Estimates for ideal, clean interfaces

When a film of rhombohedral CaCN2(11-20) on tetragonal CuAlS2(101) is calculated with ML-predicted r2SCAN+rVV10, the W_sep is 1.68 J m⁻².